Estimates, from a fitted model

Table. ML-estimated Debye temperature [K].
RhSrGe3: 270
LuPd1.9Ni0.1Sn: 240
B4Ga (R-3m): 810
YAl2C2: 680
CeAlGa0.92P0.08: 310
Mn2Pt: 330
Pt0.7W0.3: 330
YH5S2O8 (P212121): 350
Mo4Ir2Co8: 470
Yb0.2Lu0.8CuAs2: 230
Mg3Bi1.98Te0.02: 170
Ru4Cu3SmO12: 480
Bi2GaNa3: 160
Rh2Bi: 220
CdYbO4: 340
AgCr5S8: 320
AuW5Pt2: 300
TlInS1.96O0.04 (P63/mmc): 190
NiYBN: 530
Na2NiS2 (P212121): 300
Nb0.98Hf0.02: 270
Mo2NSi2Sr: 410
Cu4AgTb (F-43m): 270
CaSe0.96S0.04: 330
Ni9ZrLa2: 340
P3N2: 470
YbSi3Zn: 360
Ti2Rb2Sb2O: 170
Ti7NbGe8: 470
PbPd2: 180
Re2Ba3Cl14: 170
Lu0.95Pt0.05Os3B2 (P6/mmm): 340